Estimated by a model fitted to DFT

At the ML-estimated r2SCAN+rVV10 level, Fm-3m PtIn2(110) on P-62m Pd2Ge(10-10) shows an ideal work of separation (W_sep) of 2.31 J m⁻².
At the ML-estimated r2SCAN+rVV10 level, orthorhombic SrSn(001) on β-BeO2H2(001) (remark: this method failed a lab check: work of separation) shows an ideal work of separation (W_sep) of 0.48 J m⁻².
At the ML-estimated r2SCAN+rVV10 level, rock-salt GdSb(100) on orthorhombic Ag2BaSnS4(001) (remark: this method failed a lab check: work of separation) shows an ideal work of separation (W_sep) of 0.77 J m⁻².
According to ML-estimated r2SCAN+rVV10, Ce(001) on Li3PO4(110) (lithiophosphate structure) (remark: this method failed a lab check: a work of adhesion's change between two substrates) has a separation work of 0.71 J m⁻².
According to ML-estimated r2SCAN+rVV10, tetragonal Cr5B3(101) on C15 YPt2(100) has an ideal work of separation (W_sep) of 3.99 J m⁻².
According to ML-estimated r2SCAN+rVV10, cubic Ca(110) on orthorhombic RuAs2(010) (remark: this method failed a lab check: work of separation) has an ideal work of separation (W_sep) of 2.44 J m⁻².
According to ML-estimated r2SCAN+rVV10, orthorhombic CoB(110) on orthorhombic Sr2PdO3(001) (remark: this method failed a lab check: work of separation) has an ideal work of separation (W_sep) of 1.37 J m⁻².
According to ML-estimated r2SCAN+rVV10, I41/amd TiO2(101) on P4/nmm TmOI(001) has an ideal work of separation (W_sep) of 0.22 J m⁻².
At the ML-estimated r2SCAN+rVV10 level, rhombohedral IrF3(10-11) on trirutile ZnSb2O6(100) shows an ideal work of separation (W_sep) of 0.84 J m⁻².
According to ML-estimated r2SCAN+rVV10, orthorhombic NiSi(111) on rhombohedral Y2C(0001) has an ideal work of separation (W_sep) of 3.33 J m⁻².
At the ML-estimated r2SCAN+rVV10 level, CsCl-type PrCd(111) on cubic YMg(111) shows an ideal work of separation (W_sep) of 2.41 J m⁻².
At the ML-estimated r2SCAN+rVV10 level, trigonal SrZn2As2(0001) on SiO2(110) (I-42d) shows an ideal work of separation (W_sep) of 1.05 J m⁻².
At the ML-estimated r2SCAN+rVV10 level, C15 LuIr2(111) on δ-NbN(100) shows an ideal work of separation (W_sep) of 3.28 J m⁻².
At the ML-estimated r2SCAN+rVV10 level, Pm-3m LuMg(111) on P4/nmm BiOF(001) (remark: this method failed a lab check: work of separation) shows an ideal work of separation (W_sep) of 1.44 J m⁻².
At the ML-estimated r2SCAN+rVV10 level, rhombohedral Sb(0001) on β-WP2(111) shows an ideal work of separation (W_sep) of 0.94 J m⁻².
According to ML-estimated r2SCAN+rVV10, P63/mmc Tc(0001) on R-3m PdCoO2(0001) has an ideal work of separation (W_sep) of 5.98 J m⁻².
At the ML-estimated r2SCAN+rVV10 level, Cc Cu2SiS3(010) on I4/mmm BaO2(001) shows an ideal work of separation (W_sep) of 1.18 J m⁻².
According to ML-estimated r2SCAN+rVV10, tetragonal TiAlN2(110) [rock salt (100)] on cubic RbCl(100) (remark: this method failed a lab check: work of separation) has an ideal work of separation (W_sep) of 0.36 J m⁻².
At the ML-estimated r2SCAN+rVV10 level, orthorhombic Pt2Ge3(100) on zircon-type HfSiO4(100) (remark: this method failed a lab check: work of separation) shows an ideal work of separation (W_sep) of 0.9 J m⁻².
According to ML-estimated r2SCAN+rVV10, Pnma MoGe2(001) on I41/amd Sn(100) has an ideal work of separation (W_sep) of 2.19 J m⁻².
At the ML-estimated r2SCAN+rVV10 level, bcc Ra(110) on monoclinic V2O5(001) (remark: this method failed a lab check: work of separation) shows an ideal work of separation (W_sep) of 3.43 J m⁻².
According to ML-estimated r2SCAN+rVV10, α-V3S(110) on bcc Li(110) has an ideal work of separation (W_sep) of 1.57 J m⁻².
According to ML-estimated r2SCAN+rVV10, SiO2(101) (I-42d) on trigonal SrGeTeO6(0001) has an ideal work of separation (W_sep) of 0.97 J m⁻².
According to ML-estimated r2SCAN+rVV10, La(111) deposited on ζ-Fe2N-structured V2C(111) (remark: this method has passed no lab check, and failed one on pairs that react) has a separation work of 2.9 J m⁻².